formula; symmetry; case; functional; remark; result
BaGa on an a-Al2O3 substrate, with 7 O/nm² at the interface; -; -; ML-r2SCAN; "a learned potential made the glass; this method failed a lab check"; effective metal work function 3.36 eV
LaGa2(10-12) on top of BP(100); -; -; ML-r2SCAN+rVV10; this method failed a lab check; interface separation energy 2.64 J m-2
P; R-3m; neutral P vacancy, P-rich; ML-r2SCAN; -; energy of formation 1.18 eV
La1 Li1 O6 Rh2; Pmn2_1; (0 1 0) surface; ML-r2SCAN; -; surface energy per unit area 1.23 J m-2
Mo3Ga; Pm-3n; -; ML-r2SCAN; -; electron-phonon resistivity at 300 K 21.5 μΩ cm
Cu3 Na1 S1 Se1; I2_13; missing Cu atom; ML-HSE06; further charges may be stable; (0/−) thermodynamic transition level above the valence band edge 0.06 eV
Mo1 Se2; R3m; N-for-Se substitution, in the growth that favours it most; ML-r2SCAN+rVV10 with HSE06 band edges; further charges may be stable; midgap formation energy 1.05 eV
perovskite CaSnO3(010)/MoSe2(0001) heterojunction; -; -; ML-r2SCAN+rVV10 with HSE06 band edges; -; barrier height for holes going from the film to the substrate -1.59 eV
Cu2ZnSiOSe3; Cm; O vacancy, in the growth that favours it most; ML-r2SCAN with HSE06 band edges; further charges may be stable; midgap formation energy 1.54 eV
Ca2La2Y4Ag7Pt; P31m; -; ML-r2SCAN; -; enthalpy of formation -0.39 eV/atom
Ba1 O7 P2 Pt1; Pnma; Al-for-Ba substitution; ML-HSE06; further charges may be stable; (0/−) thermodynamic transition level above the valence band edge 2.18 eV
B1 Ni6 Y2; Fm-3m; (1 1 0) surface; ML-r2SCAN; -; work function Φ 3.81 eV
LaAl0.25Y0.75O3/LaScO3 on SrTiO3(001); -; -; an ML model of a dielectric-dependent hybrid with spin–orbit coupling; this method failed a lab check; barrier height for electrons going from the first layer to the second layer -0.53 eV
Al1 N1 O5 Ta2; Pmn2_1; -; ML-r2SCAN+U; -; m_h* 2.81 m0
monolayer PtTe2 contacted by Ru(11-20); -; -; ML-r2SCAN+rVV10; -; ideal work of separation (unrelaxed) 3.17 J m-2
amorphous Nb–Mg–W–O–N (29.1 at.% Nb, 3.2 at.% Mg, 3.2 at.% W, 22.6 at.% O and 41.9 at.% N); -; -; ML-r2SCAN; a learned potential made the glass; total dielectric constant (electronic + ionic) 29.8
monolayer PbI2 contacted by W(100); -; -; ML-r2SCAN+rVV10; -; ideal work of separation (unrelaxed) 2.56 J m-2
Cu9 Mg2 Sr1; P6_3/mmc; -; ML-r2SCAN; -; enthalpy of formation -0.08 eV/atom
Hg1 K2 Te1; P4/mmm; -; ML-r2SCAN; -; clamped-ion permittivity ε_∞ computed with the r2SCAN functional 5.87
InGaSb (In content 6.25%)/In0.8125Al0.1875As0.9375Sb0.0625, coherently strained to (110)-oriented InAs; -; -; ML-HSE06 with spin–orbit coupling; this method failed a lab check; barrier height for electrons going from the first layer to the second layer -0.72 eV
monolayer TiS3 on NiSi2(111); -; -; ML-r2SCAN+rVV10; -; ideal work of separation (unrelaxed) 0.62 J m-2
crystalline TaMnC2 on amorphous ZrO2; -; -; ML-r2SCAN; "a learned potential made the glass; this method failed a lab check"; effective metal work function 4.18 eV
Cu3 Nb1 Se4; P-43m; -; ML-HSEsol; -; static k value 6.8
IrSi3 on amorphous Al2O3; -; -; ML-r2SCAN; a learned potential made the glass; work of separation W_sep without relaxation 1.69 J m-2